ML-DFT-r2SCAN gives MoTi$_{6}$C (R-3) a transverse sound velocity of 3.03 km s⁻¹.
ML-DFT-r2SCAN predicts that Y4PtS3 (Pm-3m) has a transverse sound velocity of 2.80 km s⁻¹.
ML-DFT-r2SCAN gives V2Ir3Ga2 (R-3m) a transverse sound velocity of 2.55 km s⁻¹.
ML-DFT-r2SCAN predicts that Sn$_{3}$Hf$_{10}$Te$_{3}$ (P-62m) has a transverse sound velocity of 1.80 km s⁻¹.
ML-r2SCAN+rVV10 predicts that Sn$_{2}$TeO$_{3}$ (Pm) has a transverse sound velocity of 2.03 km s⁻¹.
ML-DFT-r2SCAN gives SnPtCa$_{2}$S$_{6}$ (P2$_{1}$/c) a transverse sound velocity of 2.70 km s⁻¹.
ML-DFT-r2SCAN gives AlRhAuTi (Pmmm) a transverse sound velocity of 2.36 km s⁻¹.
ML-DFT-r2SCAN predicts that BeLa$_{2}$BaO$_{5}$ (Immm) has a transverse sound velocity of 3.06 km s⁻¹.
ML-DFT-r2SCAN predicts that Co$_{6}$GeRh (P-6m2) has a transverse sound velocity of 2.73 km s⁻¹.
ML-DFT-r2SCAN gives Au$_{4}$La$_{3}$ (Immm) a transverse sound velocity of 1.185 km s⁻¹.
ML-DFT-r2SCAN gives SnCaSrBa (Pbam) a transverse sound velocity of 1.97 km s⁻¹.
ML-DFT-r2SCAN gives Y$_{8}$As$_{3}$Ni$_{5}$ (R-3m) a transverse sound velocity of 2.62 km s⁻¹.